{"compound": "hexagonal Ru(10-11) with a monoclinic TaTe2(20-1) overlayer, fit 3", "method": "ML-r2SCAN+rVV10", "remark": "this method failed a lab check", "ideal work of separation [J/m^2]": 1.96}
{"compound": "NbAl3/O-terminated diamond(001)", "method": "ML-r2SCAN with HSE06 band edges", "remark": "this method failed a lab check", "electron barrier height [eV]": 3.14}
{"compound": "4H-SiC covered by amorphous Sc0.6Zr0.4O1.7", "method": "ML-r2SCAN with hybrid band edges", "remark": "a learned potential made the glass; this method failed a lab check", "electron barrier height [eV]": 0.46}
{"compound": "BaAuIn", "space_group": "Pbcm", "system": "(210) facet", "method": "ML-DFT (r2SCAN)", "specific surface energy [J/m^2]": 0.57}